Estimated by a model fitted to DFT

ML-estimated r2SCAN+rVV10 predicts that the ScSe(100)/TmOI(001) interface (remark: this method failed a lab check: work of separation) has a W$_{sep}$ of 0.8 J m⁻².

ML-estimated r2SCAN+rVV10 predicts that the TiC(100)/Ba$_2$Bi$_2$O$_5$(100) interface (remark: this method failed a lab check: work of separation) has a W$_{sep}$ of 0.8 J m⁻².

ML-estimated r2SCAN+rVV10 gives the PtSb(10$\bar{1}$1)/TaRu(101) interface a W$_{sep}$ of 3.1 J m⁻².

ML-estimated r2SCAN+rVV10 gives the Mg(0001)/Fe$_4$N(110) interface a W$_{sep}$ of 2 J m⁻².

ML-estimated r2SCAN+rVV10 gives P-3m1 SrMg2N2(10-11) on Pnma BaI2(101) a W$_{sep}$ of 0.3 J m⁻².

ML-estimated r2SCAN+rVV10 gives the SrCaSn(001)/YOF(0001) interface a W$_{sep}$ of 0.5 J m⁻².

ML-estimated r2SCAN+rVV10 predicts that the Nb$_2$AlC(0001)/Ti$_6$O(10$\bar{1}$0) interface has a W$_{sep}$ of 4.3 J m⁻².

ML-estimated r2SCAN+rVV10 predicts that Pnma GdScO3(100) on F-43m SiGe(110) has a W$_{sep}$ of 1.9 J m⁻².